All values below are estimates from a machine-learned model of what the named method would give, not calculations or measurements. Some random noise has been added.

At the estimated r²SCAN level, the dopant segregation energy (best interface site relative to the semiconductor interior, negative if the interface is preferred) for germanium occupying one Si site where Pt (fcc) meets Si(110) (remark: an idealized interface) is about -0.1 eV.
We report the estimated r²SCAN segregation energy per atom (most stable interface position minus a position inside the semiconductor) for the Te_Si substitutional defect where NiSi2 meets Si(110) (remark: an idealized interface) as about -1.2 eV.
In the case of antimony occupying one Si site at the Si(111) face beneath a layer of Gd5Si3 (remark: an idealized interface), the minimum segregation energy (interface minus semiconductor interior, at the most favourable site) from estimated r²SCAN is about -1.72 eV.
Property: interface segregation energy (lowest-energy interface site minus semiconductor bulk site); system: a substitutional antimony atom at the junction of C49-TiSi2 (C49) and SiGe(110) (remark: an idealized interface); estimated r²SCAN value: -1.07 eV.
For reference, the estimated r²SCAN best-site segregation energy (interface minus semiconductor interior) for carbon at a site normally held by Si at the interface of Si(100) with an overlayer of alpha-FeSi2 (remark: an idealized interface) is 0.28 eV.
Using estimated r²SCAN, we find that the bulk-to-interface transfer energy (dopant energy at the best interface site minus that in the semiconductor) for gallium at a site normally held by Si where HfGe2 (C49) meets Si(100) (remark: an idealized interface) is about -1.12 eV.
For the bulk-to-interface transfer energy (dopant energy at the best interface site minus that in the semiconductor) for the magnesium-on-Si substitution in the interfacial region of Cd/SiGe(110) (remark: an idealized interface), the estimated r²SCAN value is -1.6 eV.
The solute segregation energy (energy with the dopant at its preferred interface site less that with it in the semiconductor) obtained with estimated r²SCAN for an extra zinc atom between lattice sites at the interface of Si(110) with an overlayer of Yb (fcc) (remark: an idealized interface) is -2.5 eV.
Next is a substitutional antimony atom at the junction of Rh2Si and Si(110) (remark: an idealized interface), where estimated r²SCAN puts the energy of segregation (dopant at the optimal interface site minus dopant in the semiconductor) at -0.9 eV.
Estimated segregation energy (minimum dopant energy over interface sites minus its energy within the semiconductor) for the fluorine interstitial located at the Si(110)/RuO2 (rutile type) boundary (remark: an idealized interface) (estimated r²SCAN): -1.7 eV.
For the dopant segregation energy (best interface site relative to the semiconductor interior, negative if the interface is preferred) of one tungsten atom in an interstitial position at the interface of TiAl on Ge(111) (remark: an idealized interface), estimated r²SCAN yields -2.98 eV.
For a single antimony atom replacing Ge at the Mo3Si/Ge(110) interface (remark: an idealized interface), the minimum segregation energy (interface minus semiconductor interior, at the most favourable site) at the estimated r²SCAN level of theory is -1.49 eV.
If you need the interface segregation energy for a single phosphorus atom replacing Si at the boundary between Si(111) and a film of Os (remark: an idealized interface), estimated r²SCAN gives -0.6 eV.
